Learned estimates of DFT results for known or invented materials

Crystal; Space group; Method; Result
VNi14Si (vanadium nickel silicide); No. 123; ML-DFT-r2SCAN; Drude plasma frequency 3.03 eV
intermetallic ZrTi3Cu16Pt4; No. 15; ML-DFT-r2SCAN; Drude plasma frequency 2.73 eV
intermetallic NaSnBi3; No. 11; an ML model of the bands' velocities (r2SCAN, with PBEsol's spin-orbit correction); Drude plasma frequency calculated with r2SCAN 2.97 eV
intermetallic Ga5CuNi2Rh; No. 160; ML-DFT-r2SCAN; Drude plasma frequency 5.83 eV
intermetallic LaZn3; No. 63; ML-DFT-r2SCAN; Drude plasma frequency 3.64 eV
Hf3Ni7; P-1; ML-DFT-r2SCAN; Drude plasma frequency 2.53 eV
Li7Sn2Ge3Pd4; No. 25; ML-r2SCAN+rVV10; Drude plasma frequency 5.14 eV
YAgMn4Ge2 (yttrium silver manganese germanide); No. 166; ML-DFT-r2SCAN; Drude plasma frequency 2.54 eV